Surrogate-model predictions

formula  theory  remark  work of separation per unit area [J/m²]
Imma BaAg2(011) on top of P6_3mc MgTe(10-10)  surrogate r2SCAN+rVV10  this method failed a lab check: work of separation  0.67
P4/nmm LaSF(001) on top of P-62m SrP(10-10)  surrogate r2SCAN+rVV10  -  0.93